Machine-learning estimates, not calculations

estimated r2SCAN+rVV10 gives rhombohedral antimony triiodide (011̄2) deposited on rhombohedral RbTbSe₂(0001) a work of separation of 0.31 J/m².
estimated r2SCAN+rVV10 predicts that P4/mbm Ta3B2(100) on Pnnm RuSb2(110) (remark: this method failed a lab check: work of separation) has a work of separation of 3.29 J/m².